ML-r2SCAN meta-GGA gives Sc₂SeS₂ [#71] a direction-averaged phonon thermal conductivity of the isotopically pure crystal at 300 K from the Boltzmann transport equation with r2SCAN of 9.7 W m⁻¹ K⁻¹.
ML-r2SCAN meta-GGA predicts that the (011) surface of KCd2 [Imma] has an electron work function of 2.29 eV.
ML-HSE06 hybrid DFT predicts that BaRuNi [#129] has a predicted band gap of 0.00 eV.
ML-r2SCAN meta-GGA predicts that Ac₉Sc₂AlN₁₂ [#61] has a bulk modulus K of 105 GPa.
ML-r²SCAN with HSE06 band edges gives MgY deposited on AlN(000-1) (remark: this method failed a lab check) an n-type SBH of 1.80 eV.
ML-r²SCAN with HSE06 band edges gives Nb₂Se₃ deposited on InAs(110) (remark: this method failed a lab check) an n-type SBH of -0.33 eV.
ML-DFT-LDA gives MgZr₃CN₃ (2 1 0) [#221] a specific surface energy of 2.38 J/m^2.
ML-r²SCAN+rVV10 gives La₃ScO₆ [#36] an average electron effective mass of 1.84 m₀.
ML-r²SCAN+U gives CaFe8In4V2O24 [C2] an average electron effective mass of 7.8 m₀.
ML-r2SCAN meta-GGA predicts that Bi₃InMo₂O₁₂ [#15] (remark: without LO-TO splitting) has a highest Γ-point phonon frequency of 910 cm-1.
ML-DFT (PBEsol) predicts that OsSnO₄ [#35] has a bulk modulus K of 230 GPa.
ML-DFT (PBEsol) predicts that the (111) surface of ZrAg5Zn [P4/mmm] has an electron work function of 4.24 eV.
ML-HSE06 hybrid DFT predicts that Cs₃Tl₂Br₉ (10-13) [#164] (from the bulk band edges) has an E_vac − E_VBM of 7.17 eV.
ML-r²SCAN+rVV10 with HSE06 band edges predicts that substitutional Mg on the In site (MgIn) in Na₂LiInAs₂ [#64] (in the growth environment that most promotes this defect) (remark: further charges may be stable) has a defect formation energy E^f for a mid-gap Fermi level of 0.07 eV.
ML-r2SCAN meta-GGA gives Ba₄Mg₃CoAg₄ (1 0 -1) [#4] a specific surface energy of 0.48 J/m^2.
ML-r²SCAN+U predicts that KZnFe₂P₂O₈ [#114] (at a temperature of 300 K) has a lattice thermal conductivity κ_l in the absence of isotopic disorder of 1.63 W m⁻¹ K⁻¹.
ML-r²SCAN with HSE06 band edges predicts that an O self-interstitial (Oᵢ) in Hf₂Sc₂In₄PbO₁₅ [#2] (in the growth environment that most promotes this defect) (remark: further charges may be stable) has a defect formation energy E^f for a mid-gap Fermi level of 2.43 eV.
ML-r²SCAN+rVV10 with HSE06 band edges gives the fluorite-type ThO₂(110)/K(110) interface an n-type SBH of 1.78 eV.
ML-r²SCAN+D4 gives Nb₁₁P₂₂F₂₁ [#1] an enthalpy of formation of -1.93 eV per atom.
ML-r2SCAN meta-GGA gives amorphous Si74Sc26 oxynitride with 38% N (remark: a learned potential made the glass) a formation energy of -2.32 eV per atom.
ML-r²SCAN+rVV10 gives R-3 MgPSe3(0001) on I4/mmm SnF4(001) (remark: this method failed a lab check) an ideal work of separation (W_sep) of 0.15 J/m^2.
ML-r2SCAN meta-GGA gives amorphous Ni₄₇P₄₂B₁₁ (remark: a learned potential made the glass; the modulus is about 15% above a fully relaxed glass's) a Young's modulus (Y) of 111 GPa.
ML-r2SCAN meta-GGA gives a neutral N vacancy in LaYb2N3 [P4mm] (N-rich) a defect formation energy of 1.29 eV.
ML-r2SCAN meta-GGA predicts that DyNiGa (1 0 1) [#62] has an electron work function of 3.05 eV.
ML-HSE06 hybrid DFT predicts that LaMg₂O₂(AsO₄) [#62] has an electronic dielectric constant of 3.12.
ML-r2SCAN meta-GGA gives K₂Cr₃As₃ (0 1 1) [#38] an electron work function of 3.06 eV.
ML-r2SCAN meta-GGA predicts that Cd/Ag site exchange in stannite Ag₂CdSnSe₄ (charge: 0) has a swap energy ΔE_swap for two nearby atoms of 0.10 eV.
ML-r²SCAN+rVV10 with HSE06 band edges predicts that a Ti₂InN(0001) contact on Mg₂PN₃(100), coincidence cell 2 (remark: this method failed a lab check) has an n-type SBH of 2.48 eV.
ML-r2SCAN meta-GGA gives the (010) surface of LaAlS3 [Pna21] (from the bulk band edges) an E_vac − E_VBM of 6.58 eV.
ML-r2SCAN meta-GGA predicts that the (10-2) surface of LiMgAlP2 [P21/c] has an E_vac − E_VBM of 4.46 eV.
ML-r2SCAN meta-GGA predicts that Y₃Hf₃Nb₂GeIr₆ [#44] has an enthalpy of formation of -0.88 eV per atom.
ML-r²SCAN+rVV10 with HSE06 band edges gives the single-layer SnSe₂/Pd(100) interface (remark: this method failed a lab check) an n-type SBH of 0.15 eV.